Estimated by a model fitted to DFT

Q: What does ML-estimated r2SCAN+rVV10 give for cubic CdTe (110) with a tetragonal CoPt (101) overlayer (remark: this method failed a lab check: work of separation)?
A: The W_sep is 1.3 J m-2.

Task: estimate the ML-estimated r2SCAN+rVV10 result for Hf (0001) in contact with corundum-type In₂O₃ (112̄0) (remark: this method failed a lab check: a work of adhesion's change between two substrates).
Answer: W_sep 4.79 J m-2

Q: What does ML-estimated r2SCAN+rVV10 give for I-4 Zr3Te(110) on Pm-3n Mo3Si(110)?
A: The W_sep is 4.65 J m-2.

Q: What does ML-estimated r2SCAN+rVV10 give for orthorhombic Ag₂GeS₃ (100) with a cubic PtSn₂ (110) overlayer (remark: this method failed a lab check: work of separation)?
A: The W_sep is 0.59 J m-2.

Task: estimate the ML-estimated r2SCAN+rVV10 result for fcc Al (111) with an orthorhombic Ti₉Se₂ (010) overlayer.
Answer: W_sep 2.07 J m-2

Q: What does ML-estimated r2SCAN+rVV10 give for Pnma YCuS2(100) on R-3m RbLaO2(0001)?
A: The W_sep is 0.27 J m-2.

Q: What does ML-estimated r2SCAN+rVV10 give for Rh (111) in contact with RhSi (001) (remark: this method has passed no lab check, and failed one on pairs that react)?
A: The W_sep is 3.94 J m-2.

Task: estimate the ML-estimated r2SCAN+rVV10 result for I4/mmm Sr4As2O(101) on Fm-3m BaF2(111).
Answer: W_sep 0.56 J m-2

Q: What does ML-estimated r2SCAN+rVV10 give for P4/mbm KAlF4(001) on P3121 GaAsO4(01-12)?
A: The W_sep is 0.28 J m-2.

Task: estimate the ML-estimated r2SCAN+rVV10 result for orthorhombic Y₄C₅ (110) with an orthorhombic Pt₃Ge₂ (100) overlayer.
Answer: W_sep 3.12 J m-2

Task: estimate the ML-estimated r2SCAN+rVV10 result for Cmc21 MoP2(111) on Cmce Ga(111).
Answer: W_sep 1.8 J m-2

Q: What does ML-estimated r2SCAN+rVV10 give for rhombohedral NaHF₂ (011̄2) with a cubic TmAu (100) overlayer (remark: this method failed a lab check: work of separation)?
A: The W_sep is 0.67 J m-2.

Task: estimate the ML-estimated r2SCAN+rVV10 result for fcc Cu (110) with a tetragonal W₂B (001) overlayer.
Answer: W_sep 4.19 J m-2

Task: estimate the ML-estimated r2SCAN+rVV10 result for Heusler Co₂MnGe (110) with an orthorhombic CoGe₂ (110) overlayer.
Answer: W_sep 3.19 J m-2

Task: estimate the ML-estimated r2SCAN+rVV10 result for P4/mmm CoPt(100) on P-6m2 MoC(10-10).
Answer: W_sep 4.33 J m-2

Q: What does ML-estimated r2SCAN+rVV10 give for MAX-phase Ti₂AlN (0001) with an orthorhombic VB (001) overlayer?
A: The W_sep is 5.1 J m-2.